Crystal, Symmetry, Case, Functional, Remark, Result
"amorphous HfO2–MgO–SrO (45 mol% HfO2, 43 mol% MgO, 12 mol% SrO)", -, -, ML-r2SCAN+rVV10, a learned potential made the glass, elastic modulus 123 GPa
Pr3Ni6Si2, Im-3m, -, ML-r2SCAN meta-GGA, -, bulk resistivity at room temperature 109 uOhm cm
TbNbB4 (211) surface, Pbam, -, ML-r2SCAN meta-GGA, -, WF 3.8 eV
Zr2RhGe, Pmc21, -, ML-r2SCAN meta-GGA, -, bulk modulus B 147 GPa
orthorhombic PtSi(101) deposited on hexagonal CdSe(10-10), -, -, ML-r2SCAN+rVV10 with HSE06 band edges, this method failed a lab check, electron barrier height 0.3 eV
amorphous Sc0.7B0.3O0.91N0.39 on GaN, -, -, ML-r2SCAN with hybrid band edges, a learned potential made the glass; this method failed a lab check, conduction band discontinuity (barrier for electrons) 1.8 eV
Cu2MgSiSeS3, Cm, "interstitial C, in the growth that favours it most", ML-r2SCAN with HSE06 band edges, further charges may be stable, formation energy for EF in the middle of the band gap 4.0 eV
ZrO2 with a Zn3Co metal gate, -, -, ML-r2SCAN meta-GGA, a learned potential made the glass, unrelaxed Wad 0.9 J m⁻²
Gd2Au5, Ibam, -, ML-r2SCAN meta-GGA, -, predicted band-gap energy 0.0 eV
Hf2Zn, P63/mmc, -, ML-r2SCAN meta-GGA, -, plasma frequency 3.4 eV
Al0.75Ga0.25As0.875P0.125/Al0.4375Ga0.5625As on Si(001), -, -, ML-HSE06+SOC, this method failed a lab check, CBO (second layer relative to the first layer) 0.2 eV
Ba2CdTe2F2, P-4m2, -, ML-r2SCAN+rVV10, -, bulk modulus B 43 GPa
Y7Mg3Zn2Pd4, R3m, -, ML-r2SCAN meta-GGA, -, bulk modulus B 67 GPa
Ga2AgTe3, C2/m, -, ML-r2SCAN+rVV10, without LO-TO splitting, ω_max(Γ) 247 cm-1
ZrO2 with a crystalline Ti3MoN4 metal gate, -, -, ML-r2SCAN meta-GGA, a learned potential made the glass; this method failed a lab check, effective work function 3.7 eV
Pb2CdNpO6 (100) surface, P21/c, from the bulk band edges, ML-r2SCAN+U, -, valence band maximum below the vacuum level 5.4 eV
"junction between AlAsSb (62.5% Sb) and Al0.3125Ga0.6875As0.625Sb0.375, pseudomorphic on MgSe0.1875Te0.8125(110)", -, -, ML-HSE06+SOC, this method failed a lab check, CBO (second layer relative to the first layer) -0.7 eV
"junction between LaAl0.75Sc0.25O3 and PbTiO3, pseudomorphic on KNbO3(001)", -, -, an ML model of a dielectric-dependent hybrid+SOC, this method failed a lab check, CBO (second layer relative to the first layer) -2.5 eV
"HfO2 with a Nb3Mo metal gate, with 2 O/nm² at the interface", -, -, ML-r2SCAN meta-GGA, a learned potential made the glass, unrelaxed Wad 3.2 J m⁻²
ordered Ba0.5Ca0.5SnSbPb, P1, -, ML-r2SCAN meta-GGA, -, predicted band-gap energy 0.1 eV
Zr(0001)/Sc2Si2O7(110) stack, -, -, ML-r2SCAN+rVV10, this method failed a lab check, work of separation 1.8 J m⁻²
ScCr2O, Cmmm, -, ML-PBEsol+SOC, -, bulk resistivity at room temperature 41 uOhm cm
Pd8GaAs2, C2/m, -, ML-r2SCAN meta-GGA, -, enthalpy of formation -0.4 eV atom⁻¹
Hf3BN (010) surface, Pnma, -, an ML model of the study of adsorption in HSE06+D4 (starting from r2SCAN's structures), -, adsorption energy ΔE_N calculated with HSE06+D4 -2.9 eV